Estimated by a model fitted to DFT

Calculations on a complex of substitutional Al on the Hf sublattice and Re at a Hf site in monoclinic HfO2 (P21/c) with surrogate HSE06 (remark: shallow levels aren't counted) yield a ε(-1/-2) − E_V of 5.01 eV.
Calculations on interstitial Mn next to interstitial Si in diamond cubic Si with estimated HSE06 (remark: shallow levels aren't counted) yield a (0/-1) level measured from the valence band maximum of 1.13 eV.
Calculations on Sn in place of one Ga atom paired with Zr substituting for Ga in wurtzite GaN (P63mc) with surrogate HSE06 (remark: shallow levels aren't counted) yield a transition level above valence band (+2/+1) of 3.06 eV.
With ML-HSE06, we obtain for substitutional Be on the Si sublattice paired with a V_O vacancy in α-quartz SiO2 (remark: shallow levels aren't counted) a ε(-1/-2) − E_V of 5.62 eV.
With ML-estimated HSE06, we obtain for a complex of a Fe_B substitution and tin at a boron site in hexagonal BN (remark: shallow levels aren't counted) a thermodynamic charge transition level (+1/0) from the valence band of 2.21 eV.
With ML-estimated HSE06, we obtain for the As_O-Zn_Ti pair in anatase TiO2 (remark: shallow levels aren't counted) a E(-1/-3) − E_VBM of 2.8 eV.
Calculations on the O_i defect immediately neighbouring substitutional S on the Ge site in diamond-cubic Ge (Fd-3m) with ML-predicted HSE06 (remark: shallow levels aren't counted) yield a +2/+1 level, VBM-referenced of 0.28 eV.
Calculations on interstitial Cu beside Ga in place of one Y atom in bixbyite Y2O3 with ML-HSE06 (remark: shallow levels aren't counted) yield a transition level for +2/+1 relative to the VBM of 2.27 eV.